Surrogate-model predictions

* α-Al2O3, O atom at an interstitial site beside Li replacing an Al atom: ML-HSE06 binding energy (positive if they attract) (Li_Al(0) + O_i(+1) → Li_Al–O_i(+1)) 1.85 eV
* monoclinic HfO2, Nb atom occupying a Hf site paired with a Cu atom at an interstitial site: estimated HSE06 complex binding energy for total charge +3 -0.32 eV